Rough figures, taken from calculations and perturbed at random

Q: What does approximate HSE06 give for nitrogen on the oxygen site next to a hydrogen atom at an interstitial site in m-ZrO2 (remark: N_O–H_i(+6) may not be converged; N_O–H_i(+5) may not be converged)?
A: The (+6/+5) level measured from the valence band maximum is 1.25 eV.